Estimates for ideal, clean interfaces

According to ML-predicted r²SCAN+rVV10, Na(110) on CoSi(110) (FeSi structure) (remark: this method has passed no lab check, and failed one on pairs that react) has a work of separation W<sub>sep</sub> of 1.5 J m-2.

At the ML-predicted r²SCAN+rVV10 level, cubic ErSb(100) on top of perovskite Ti<sub>3</sub>AlC(100) shows a work of separation W<sub>sep</sub> of 3 J m-2.

At the ML-predicted r²SCAN+rVV10 level, L12 VRh<sub>3</sub>(100) on top of tetragonal SrMoO<sub>4</sub>(001) (remark: this method failed a lab check: work of separation) shows a work of separation W<sub>sep</sub> of 1.9 J m-2.

At the ML-predicted r²SCAN+rVV10 level, Fm-3m HfN(100) on Pmc21 ScAlN2(010) [wurtzite (10-10)] (remark: this method failed a lab check: work of separation) shows a work of separation W<sub>sep</sub> of 2 J m-2.

According to ML-predicted r²SCAN+rVV10, B2 TiRe(110) on top of fcc Co(110) has a work of separation W<sub>sep</sub> of 5.1 J m-2.

At the ML-predicted r²SCAN+rVV10 level, rock-salt KI(100) on top of hexagonal CdS(11-20) shows a work of separation W<sub>sep</sub> of 0.4 J m-2.

At the ML-predicted r²SCAN+rVV10 level, hexagonal YGa<sub>2</sub>(10-11) on top of cubic KZnF<sub>3</sub>(110) (remark: this method failed a lab check: work of separation) shows a work of separation W<sub>sep</sub> of 1.3 J m-2.

According to ML-predicted r²SCAN+rVV10, fcc Ag(100) on top of WC-type MoP(0001) has a work of separation W<sub>sep</sub> of 3.1 J m-2.